Approximate values from a learned model for possibly hypothetical materials.

formula; symmetry; theory; lowest unscreened intraband plasma energy over electric-field directions [eV]
hexagonal Ba3BiZn3; P63/m, #176; ML-r2SCAN meta-GGA; 0.86
tetragonal Co5Ga4Mg; P4/mmm, #123; ML-r2SCAN meta-GGA; 2.62